FeCs₄SbO₆ (space group Amm2) by ML-r²SCAN → hole mass 14.2 m_e
Ho₂Ti₂O₇ (holmium dititanate) (space group P1̄) by ML-r²SCAN → hole mass 6.3 m_e
Al₁₈In₁₇VP₃₆ (space group Pm) by ML-r²SCAN+rVV10 → hole mass 2.50 m_e
Er2CdS4 (space group Fd-3m) by ML-r²SCAN → hole mass 0.96 m_e